Estimates, from a fitted model

For each compound: ML-estimated ionization potential [electron-volts]; ML-estimated energy gap [eV]
Cu₁.₈₂Li₀.₁₈SnS₃ is 5.46 1.0
auric iodide (AuI₃) is 6.05 1.0
Pt0.97S0.5Se1.5 is 5.51 0.8
ScRbCl₄ is 7.74 4.9
Ge₃As₄ is 5.40 0.8
ErY₆C₃I₃Br₆ is 5.46 1.2
SnH₅CI₂.₇₄Br₀.₂₆N₂ is 5.52 1.6
Hf0.04Sn0.96Cl2 is 6.65 3.7
Ga₂Ca₃P₄ is 4.42 1.6
hafnium(IV) bromide (HfBr₄) is 7.77 4.0
GeBrCl is 7.05 3.5
Nb₂CeS₄ is 4.40 0.46
Zn₁.₇Sn₀.₃N₂ is 5.55 1.6
Li7TaAs4 is 4.34 1.4
Cs₃SbAuI₉ is 5.96 1.2
SbS₇BrF₆ is 7.10 2.6
ZnCsC₃S₃N₃ is 7.10 4.7
Mg₂SrP₂ is 4.59 2.1
TeP2 is 5.23 1.2
In₈K₉I₃₃ is 6.70 2.8
ErS2 is 6.30 2.0
AlSr₃P₃ is 3.85 1.6